Surrogate-model predictions (not simulated directly).

ML-r2SCAN predicts that Sm6SiNi3P20Rh6 in I-43d has a formation energy of -0.97 eV per atom. ML-r2SCAN gives Ca3PbF8 in I4/mmm a hole mass of 2.78 m_e. ML-r2SCAN predicts that amorphous Si0.56Al0.26Ge0.18O1.87 (remark: a learned potential made the glass) has a static dielectric constant of 4.88. ML-r2SCAN predicts that amorphous Al44Zr21Mg21Si14 oxide (remark: a learned potential made the glass) has a static dielectric constant of 10.8. ML-r2SCAN gives the amorphous SiO2–V3Au interface (remark: a learned potential made the glass) a unrelaxed work of separation of 0.93 J/m². ML-r2SCAN+rVV10 gives Si16H32Sr4O8S2 in P-1 an estimated band gap of 3.47 eV. ML-r2SCAN with hybrid band edges predicts that an amorphous AlNdO3/3C-SiC gate stack (remark: a learned potential made the glass; this method failed a lab check; 4f levels left out) has an electron barrier of 2.94 eV. ML-r2SCAN gives AlP (001) covered by Sc5Si3 an interface energy of 0.09 J/m².